Formula; Space group; Functional; Static dielectric constant ε_0
BaLu2Te4; Cmcm; ML-DFT-r2SCAN; 18.0
AmAtH2Na3O8P; C2/c; ML-DFT-r2SCAN; 9.9
RaSSe2; P-421m; ML-PBEsol+U; 12.3
O6PdSnSr2; P-6; ML-DFT-r2SCAN; 14.9
BaMg3N4Zr; Cm; ML-r²SCANh; 17.3
Lu3Si2Se8Br; C2/c; ML-DFT-r2SCAN; 11.8
AgNa2P; Cmcm; ML-r²SCAN+rVV10; 15.2
O4PdZn2; Imma; ML-DFT-r2SCAN; 12.6